Formula  Symmetry  Case  Method  Remark  Result
KAg(SO4)2  C2  -  ML-r2SCAN meta-GGA  -  electronic permittivity by r2SCAN 4.35
LaMg2NbN4  Pmn21  aluminum substituting for magnesium, in the growth that favours it most  ML-r²SCAN with HSE06 band edges  further charges may be stable  formation energy with Fermi level in mid gap 0.16 eV
Hg2PbS4  I-4  -  ML-HSEsol  -  electronic permittivity 8.1
YNi2AgTe2Se2  P-3m1  -  ML-r2SCAN meta-GGA  -  shear modulus 19.1 GPa
Zn3Si2NiRu2(100) slab  P4/nmm  -  ML-r2SCAN meta-GGA  -  work function 4.50 eV
SnSi11C12  R3m  -  ML-HSE06+D3  -  formation energy -0.19 eV/atom
CdAl2Se4  P-42m  -  ML-r²SCAN and r²SCAN+rVV10  -  static dielectric constant 8.4
Sm2Ni2Hg  Cmmm  -  ML-r2SCAN meta-GGA  4f levels left out  estimated band gap 0.00 eV
Mn2Co11Pt7  P-1  -  ML-r2SCAN meta-GGA  -  plasma frequency 4.30 eV
Ba4Rh4O11  C2  -  ML-HSE06, on the structure from r²SCAN  -  electronic permittivity 6.31
interface between amorphous Mg0.8Al0.2O1.1 and GaN  -  -  ML-r²SCAN with hybrid band edges  a learned potential made the glass; this method failed a lab check  electron barrier 1.25 eV
Sc2Pt3ZrSn4  P-4m2  -  ML-r2SCAN meta-GGA  -  estimated band gap 0.00 eV
a-Ga0.33Si0.3W0.26Zn0.11Ox  -  -  ML-r²SCAN+rVV10  a learned potential made the glass  density 4.37 g/cm³
amorphous Zr45Si41Nb14 oxide  -  -  ML-r²SCAN with HSE06's shift  a learned potential made the glass; this method failed a lab check  estimated Tauc gap 4.72 eV
Hf7Al3N2(001) slab  I4/mmm  -  ML-r2SCAN meta-GGA  -  surface energy 1.42 J/m2
Ra2Ta2O7  Cmcm  (010) surface  ML-r2SCAN meta-GGA  -  surface energy 0.33 J/m2
MoSeS  P63mc  rhenium substituting for molybdenum  ML-r²SCAN+rVV10 with HSE06 band edges  further charges may be stable  transition level above valence band (+1/0) 0.99 eV
FePb2Sb  P21/m  -  ML-r2SCAN meta-GGA  -  shear modulus 13.2 GPa
a-SnMgInOx (Sn:Mg:In = 83:11:6)  -  -  ML-r²SCAN+rVV10  a learned potential made the glass  density 6.36 g/cm³
La2Y6Sc3Sb2As9  Cmmm  -  ML-HSE06 hybrid DFT  -  estimated band gap 0.00 eV
Te2Ir4SeI2O18  C2/c  -  ML-r2SCAN meta-GGA  -  electron effective mass 2.52 m_e
Cu2Ga2Se3S  C2  silicon substituting for gallium  ML-DD-RSH-CAM  further charges may be stable  transition level above valence band (+1/0) 2.05 eV
Sn  I41/amd  silicon dissolved at low concentration  ML-r2SCAN meta-GGA  -  heat of solution from its element 0.95 eV
Ti3Al(0001)/Bi2Se3O10(11-1) interface  -  -  ML-r²SCAN+rVV10 with HSE06 band edges  this method failed a lab check  electron barrier 1.27 eV
CsGe2SiP3  C2/m  (31-1) surface  ML-r2SCAN meta-GGA  -  ionization potential 4.06 eV
Ag2CoGeO4  Pc  neutral germanium vacancy, Ge-rich  ML-r2SCAN meta-GGA  -  formation energy 7.65 eV
a-Hf0.55Zr0.39La0.06Ox  -  -  ML-r²SCAN+rVV10  a learned potential made the glass  density 7.73 g/cm³
interface of In0.0625Ga0.9375P0.6875Sb0.3125 with Al0.1875Ga0.8125As0.75P0.25 (substrate: GaAs(001))  -  -  ML-HSE06 with spin–orbit coupling  this method failed a lab check  electron barrier from the first layer into the second -0.09 eV
amorphous Ga76Y14Ti6La4 oxide  -  -  an ML model of a learned potential  -  density 4.54 g/cm³
LaEuMg2BN3  Cm  -  ML-r2SCAN meta-GGA  -  estimated band gap 0.00 eV
interface of AlSb with AlGaSb (43.75% Al) (substrate: GaSb(110))  -  -  ML-HSE06 with spin–orbit coupling  this method failed a lab check  electron barrier from the first layer into the second -0.08 eV
Ba(110)/TeO2(101)  -  -  ML-r²SCAN+rVV10  this method failed a lab check  work of separation 3.26 J/m²